Surrogate-model predictions

Q: What does ML-predicted HSE06 give for the hydrogen–chlorine complex (Hᵢ–Clᵢ) in baddeleyite (zirconia)?
A: The binding energy (positive if they attract) (Cl_i(-1) + H_i(-1) → Cl_i–H_i(-2)) is 0.11 eV.

Q: What does ML-HSE06 give for the arsenic–arsenic complex (As_In–As_In) in zinc-blende indium phosphide?
A: The binding energy (positive if they attract) (Fermi level at the valence band's top) is -0.91 eV.

Q: What does ML-estimated HSE06 give for the selenium–antimony complex (Se_C–Sb_C) in 4H-silicon carbide?
A: The binding energy (positive if they attract) (Fermi level at the conduction band's bottom) is -0.06 eV.

Q: What does ML-estimated HSE06 give for the lithium–copper complex (Liᵢ–Cu_In) in bixbyite indium oxide?
A: The binding energy (positive if they attract) (Fermi level at mid-gap) is 0.89 eV.

Q: What does surrogate HSE06 give for a vanadium interstitial neighboring substitutional platinum in c-silicon?
A: The binding energy (positive if they attract) (Fermi level at the conduction band's bottom) is 1.54 eV.

Task: estimate the surrogate HSE06 result for the tantalum–calcium complex (Ta_Al–Ca_Al) in wurtzite aluminum nitride (P6₃mc).
Answer: binding energy (positive if they attract) (Fermi level at the valence band's top) -0.09 eV

Q: What does estimated HSE06 give for the fluorine–zirconium complex (Fᵢ–Zr_Ga) in monoclinic gallium oxide?
A: The binding energy (positive if they attract) (Zr_Ga(+1) + F_i(0) → Zr_Ga–F_i(+1)) is 0.45 eV.

Task: estimate the ML-predicted HSE06 result for As on O's site next to Fe on Ti's site in anatase TiO2 (I41/amd).
Answer: binding energy (positive if they attract) (between neutral defects) 1.76 eV

Q: What does ML-HSE06 give for the titanium–niobium complex (Ti_Si–Nb_Si) in zirconium silicate (I4₁/amd)?
A: The binding energy (positive if they attract) (between neutral defects) is 0.24 eV.

Q: What does ML-predicted HSE06 give for the fluorine–phosphorus complex (Fᵢ–P_Si) in hafnium silicate (I4₁/amd)?
A: The binding energy (positive if they attract) (P_Si(+1) + F_i(+1) → P_Si–F_i(+2)) is -0.5 eV.

Q: What does ML-predicted HSE06 give for the tin–lithium complex (Sn_Mo–Li_Mo) in 2H-molybdenum disulfide (P6₃/mmc)?
A: The binding energy (positive if they attract) (between neutral defects) is 0.8 eV.

Q: What does ML-estimated HSE06 give for the cadmium–carbon complex (Cd_B–C_N) in h-boron nitride (P6₃/mmc)?
A: The binding energy (positive if they attract) (C_N(0) + Cd_B(0) → C_N–Cd_B(0)) is 1.28 eV.

Task: estimate the ML-predicted HSE06 result for the beryllium–magnesium complex (Beᵢ–Mg_Si) in α-quartz silica (P3₂21).
Answer: binding energy (positive if they attract) (Mg_Si(0) + Be_i(+2) → Mg_Si–Be_i(+2)) 2.09 eV

Task: estimate the ML-HSE06 result for the tungsten–fluorine complex (W_Sn–F_O) in rutile tin dioxide.
Answer: binding energy (positive if they attract) (Fermi level at the conduction band's bottom) 0.16 eV

Q: What does ML-estimated HSE06 give for a vacancy of In next to interstitial K in InGaZnO4 (P2/m) (an ordered alloy)?
A: The binding energy (positive if they attract) (v_In(-2) + K_i(+1) → v_In–K_i(-1)) is 2.25 eV.

Task: estimate the ML-estimated HSE06 result for the lithium–fluorine complex (Liᵢ–Fᵢ) in α-gallium nitride.
Answer: binding energy (positive if they attract) (Fermi level at mid-gap) 0.91 eV